Rough figures, taken from calculations and perturbed at random.

The predicted transition level below conduction band (-1/-2) for the Ag_Si defect in elemental silicon (Si), using approximate HSE06, is -0.36 eV.
The approximate HSE06 number for the transition level below conduction band (+3/+1) of Cl on Te's site next to a vacancy of Te in ZnTe (F-43m) (remark: the host may rearrange around Cl_Te–v_Te(+1)) is 1.4 eV.
For the F_N–Mg_Ga complex in gallium mononitride (GaN), the transition level below conduction band (+1/-1) expected from approximate HSE06 is 0.0 eV.
Our approximate HSE06 estimate of the transition level below conduction band (+3/0) for the Ga_As–Mg_Ga complex in gallium monoarsenide (GaAs) is about 1.92 eV.
In the approximate HSE06 description of the V_La–V_O complex in hexagonal lanthanum sesquioxide (remark: the host may rearrange around v_La–v_O(+2); a lower state of v_La–v_O(+2) may be missing; the host may rearrange around v_La–v_O(+1)), the transition level below conduction band (+2/+1) is about 3.97 eV.
Question: For the F_C–V_Si complex in 4H-carborundum, what is the transition level below conduction band (+2/+1) in approximate HSE06? Answer: about 2.48 eV.
According to approximate HSE06, the transition level below conduction band (0/-1) for the P_C–Ti_Si complex in 4H-carborundum (remark: at or just beyond a band edge in HSE06) equals 0.0 eV.
The approximate HSE06 prediction for the transition level below conduction band (-1/-3) of Al on Hf's site next to Mg on Hf's site in monoclinic HfO2 (P21/c) (remark: the host may rearrange around Al_Hf–Mg_Hf(-1)) is about 3.65 eV.
Within the approximate HSE06 approximation, the transition level below conduction band (-2/-3) for the V_Cd–V_Cd complex in cadmium(II) telluride (CdTe) (remark: v_Cd–v_Cd can rearrange into a lower defect) takes the value about 0.7 eV.
The short answer is that the approximate HSE06 transition level below conduction band (+1/0) for the Zn_Si–C_i complex in elemental silicon (Si) (remark: Zn_Si–C_i(+1) can rearrange into a lower defect; Zn_Si–C_i(+1) has rearranged away from the named sites; the host may rearrange around Zn_Si–C_i(+1); Zn_Si–C_i(0) can rearrange into a lower defect; Zn_Si–C_i(0) has rearranged away from the named sites; the host may rearrange around Zn_Si–C_i(0); Zn_Si–C_i can rearrange into a lower defect) is about 1.32 eV.
For reference, the approximate HSE06 transition level below conduction band (+1/0) for Ca on Ga's site next to Ge on Ga's site in beta-Ga2O3 (C2/m) is about 3.73 eV.
Checked the approximate HSE06 transition level below conduction band (+1/0) for the H_i defect in 2H-tungsten(IV) selenide (P63/mmc) and got 0.1 eV.
Our approximate HSE06 estimate of the transition level below conduction band (+1/0) for the La_Hf–H_i complex in hafnium(IV) oxide (HfO2) (Pca21) is about 5.37 eV.
Our approximate HSE06 estimate of the transition level below conduction band (0/-1) for the Au_Si–Se_Si complex in elemental silicon (Si) is 0.53 eV.
Note on the Be_Ga–F_i complex in gallium mononitride (GaN) (remark: Be_Ga–F_i can rearrange into a lower defect): transition level below conduction band (-1/-2) with approximate HSE06 is 1.13 eV.
At the approximate HSE06 level, the transition level below conduction band (-1/-2) for the Hf_Al–Mg_Al complex in θ-aluminum(III) oxide (C2/m) is about 0.1 eV.
Applied to the Ga_Zn–V_In complex in indium gallium zinc oxide (InGaZnO4) (P2/m, ordered alloy) (remark: Ga_Zn–v_In can rearrange into a lower defect), approximate HSE06 gives the transition level below conduction band (-1/-2) as 1.51 eV.
